Properties predicted by machine learning (not calculations).

Within ML-r2SCAN+rVV10, Au(001) bonded to ScN(001) (remark: this method failed a lab check) is found to have a work of interfacial separation per unit area of 1.43 J/m^2.
TiN(001) bonded to LaOBr(001) was studied in ML-r2SCAN+rVV10 (remark: this method failed a lab check), where its work of interfacial separation per unit area equals 0.32 J/m^2.
Ni(111) bonded to W-terminated W2B(001) was studied in ML-r2SCAN+rVV10 (remark: this method failed a lab check), where its work of interfacial separation per unit area equals 5.55 J/m^2.
Within ML-r2SCAN+rVV10, CuZn(110) on MoO2(010) (tugarinovite structure) (remark: this method failed a lab check) is found to have a work of interfacial separation per unit area of 0.94 J/m^2.
Within ML-r2SCAN+rVV10, Al3Sc(111) bonded to Mo2N(101) (remark: this method failed a lab check) is found to have a work of interfacial separation per unit area of 3.28 J/m^2.
Within ML-r2SCAN+rVV10, Cr(110) bonded to rutile-type GeO2(101) (remark: this method failed a lab check) is found to have a work of interfacial separation per unit area of 3.24 J/m^2.
RuAl(110) bonded to PbF2(110) was studied in ML-r2SCAN+rVV10 (remark: this method failed a lab check), where its work of interfacial separation per unit area equals 0.78 J/m^2.
Within ML-r2SCAN+rVV10, TiN(001) bonded to Sr-terminated SrSnO3(010) (remark: this method failed a lab check) is found to have a work of interfacial separation per unit area of 0.91 J/m^2.
Within ML-r2SCAN+rVV10, Ba(110) bonded to MoN(10−11) (remark: this method failed a lab check) is found to have a work of interfacial separation per unit area of 2.06 J/m^2.
Al(111) bonded to TiSi-terminated Ti5Si3(10−11) was studied in ML-r2SCAN+rVV10 (remark: this method failed a lab check), where its work of interfacial separation per unit area equals 2.63 J/m^2.
Within ML-r2SCAN+rVV10, AgMg(110) bonded to Y2O3(110) (remark: this method failed a lab check) is found to have a work of interfacial separation per unit area of 1.09 J/m^2.
Within ML-r2SCAN+rVV10, Os(0001) bonded to ZrSiO4(100) (remark: this method failed a lab check) is found to have a work of interfacial separation per unit area of 1.12 J/m^2.